Estimates from a network trained on simulations for known or invented materials (not first-principles results)

Sn (100) deposited on Si-terminated RuSi (111); ML-r2SCAN+rVV10 (remark: this method failed a lab check); ideal work of separation (W<sub>sep</sub>) 1.7 J/m²
NiAl (110) deposited on SrO-terminated SrTiO<sub>3</sub> (001); ML-r2SCAN+rVV10 with HSE06 band edges; electron Schottky barrier 0.3 eV
GaCu6NiPd in P-42m; ML-r2SCAN; bare plasma frequency ω<sub>pl</sub> 5.8 eV
CaMg<sub>2</sub> on top of SiGe (001); ML-r2SCAN with HSE06 band edges (remark: this method failed a lab check); electron Schottky barrier 0.3 eV
AuSi<sub>3</sub>/amorphous ZrO<sub>2</sub> interface; ML-r2SCAN (remark: a learned potential made the glass; this method failed a lab check); eWF 3.9 eV
Mo3 Nb8 O32 Os1 in P1, #1; ML-r2SCAN; effective mass (holes) 13 m0
Ca2 O5 Sc2 in I-4m2, #119, 300 K; ML-r2SCAN; isotopically pure lattice thermal conductivity 6 W/(m·K)
LaYTe3 in Ibca, (111) surface; ML-r2SCAN; γ<sub>surf</sub> 0.4 J/m²
junction between CaSn<sub>0.75</sub>Hf<sub>0.25</sub>O<sub>3</sub> and Bi<sub>0.5</sub>La<sub>0.5</sub>ScO<sub>3</sub> on a (001) Ba<sub>0.5</sub>Sr<sub>0.5</sub>TiO<sub>3</sub> substrate; an ML model of a dielectric-dependent hybrid + SOC (remark: this method failed a lab check); hole barrier from CaHf<sub>0.25</sub>Sn<sub>0.75</sub>O<sub>3</sub> into La<sub>0.5</sub>Bi<sub>0.5</sub>ScO<sub>3</sub> -1.6 eV
Cu16Fe7PdW8Se32 in I-42m; ML-r2SCAN; formation energy -0.3 eV atom⁻¹
PCl7 in Pnma, (111) surface, from the bulk band edges; ML-r2SCAN+rVV10; ionisation energy 7.1 eV
Au3 Bi2 In2 in C2/m, #12; ML-r2SCAN+rVV10; bulk modulus B 67 GPa
Br4 Fe1 Li2 in Cmmm, #65; ML-r2SCAN+U+rVV10 and PBEsol+U; static dielectric constant ε<sub>0</sub> 10
Mg2GeSiN4 in P21; ML-HSE06 with spin-orbit coupling where it matters, over all directions; electron effective mass m* 0.3 m0
Cr1 K1 Na1 O4 in Pna2<sub>1</sub>, #33; ML-r2SCAN; effective mass (holes) 9 m0
Co2 Cr5 Ir1 Nb6 Rh6 in P-3m1, #164; ML-r2SCAN; bare plasma frequency ω<sub>pl</sub> 2.4 eV
Ac3 N8 Ta3 in P4/mbm, #127; ML-r2SCAN, quasi-harmonic to first order; r²SCAN orientation-averaged coefficient of linear thermal expansion at 300 K 9 ppm/K
junction between In<sub>0.1875</sub>Ga<sub>0.8125</sub>P<sub>0.5</sub>Sb<sub>0.5</sub> and In<sub>0.125</sub>Al<sub>0.5</sub>Ga<sub>0.375</sub>As on a (001) Al<sub>0.4375</sub>Ga<sub>0.5625</sub>P substrate; ML-HSE06 + SOC (remark: this method failed a lab check); electron barrier from In<sub>0.1875</sub>Ga<sub>0.8125</sub>P<sub>0.5</sub>Sb<sub>0.5</sub> into In<sub>0.125</sub>Al<sub>0.5</sub>Ga<sub>0.375</sub>As 0.1 eV
RhSi (100) [P2<sub>1</sub>3]/CrB<sub>4</sub> (101) [Pnnm] interface; ML-r2SCAN+rVV10 (remark: this method failed a lab check); separation work 2.9 J/m²
BeTa/amorphous HfO<sub>2</sub> interface; ML-r2SCAN (remark: a learned potential made the glass); W<sub>sep</sub> (unrelaxed) 3.3 J/m²
Zn0.5625Cd0.4375Se/Al0.875Ga0.125As0.375Sb0.625 on InP(001); ML-HSE06 + SOC (remark: this method failed a lab check); electron barrier from Zn<sub>0.5625</sub>Cd<sub>0.4375</sub>Se into Al<sub>0.875</sub>Ga<sub>0.125</sub>As<sub>0.375</sub>Sb<sub>0.625</sub> 0.8 eV
amorphous SiO2/HfO2 with an oxide layer of 75% Ti and 25% Mg; ML-r2SCAN (remark: a learned potential made the glass; this method failed a lab check; the HfO2 is largely crystalline); ΔV<sub>T</sub> -0.13 V
Cu<sub>3</sub>NbSe<sub>4</sub> (100) [P-43m]/Cu<sub>2</sub>HgSiTe<sub>4</sub> (103) [I-42m] interface; ML-r2SCAN+rVV10 (remark: this method failed a lab check); separation work 0.6 J/m²
As4 Ba1 Te1 Y4 in I4/m, #87; ML-r2SCAN; formation energy -1.8 eV atom⁻¹
NaHgSI in Pmma; ML-r2SCAN and r2SCAN+rVV10; electronic contribution to the dielectric constant 4.3
Er1 Ga3 O9 Yb2 in Pnma, #62; ML-r2SCAN; formation energy -2.9 eV atom⁻¹
Cu3 Ni1 S2 in P-4m2, #115, (110) facet; ML-r2SCAN; γ<sub>surf</sub> 0.5 J/m²
Fe7 Ir4 Mg1 Pd4 in R3m, #160; ML-r2SCAN; bare plasma frequency ω<sub>pl</sub> 3.6 eV
Ge1 Ho3 Li1 S7 in P6<sub>3</sub>, #173, v<sub>Ge</sub> center; ML-HSE06 (remark: further charges may be stable; 4f levels left out); donor level (+/0) above E<sub>v</sub> 1.4 eV
La1 O6 Sc3 in Ia-3, #206, Mn<sub>Sc</sub> center; an ML model of the study of a defect (r2SCAN, against HSE06's band edges) (remark: further charges may be stable); defect formation energy E<sub>f</sub> (E<sub>F</sub> at midgap, most favorable chemical potentials) 0.6 eV
amorphous SiO<sub>2</sub>-ZrO<sub>2</sub>-SnO<sub>2</sub>-In<sub>2</sub>O<sub>3</sub> (25.7 mol% ZrO<sub>2</sub>, 22.5 mol% SnO<sub>2</sub> and 7 mol% In<sub>2</sub>O<sub>3</sub>, balance SiO<sub>2</sub>); ML-r2SCAN+rVV10 (remark: a learned potential made the glass); Young's modulus of elasticity 91 GPa
crystalline IrMo/amorphous ZrO<sub>2</sub> interface, with 2 O/nm² at the interface; ML-r2SCAN (remark: a learned potential made the glass; this method failed a lab check); eWF 4.5 eV